A fitted model's guesses for possibly hypothetical materials (not simulated directly).

- LiMnGe in P6₃/mmc, hexagonal: ML-r2SCAN meta-GGA shear modulus 40.8 GPa